# Values estimated by a neural network for real and hypothetical materials (not calculations)

* melt-quenched amorphous Hf-Sc-O (cation ratio Hf:Sc = 66:34): ML-r²SCAN with HSE06's shift (remark: a learned potential made the glass; this method failed a lab check) estimated E$_g$ (Tauc) 5.4 eV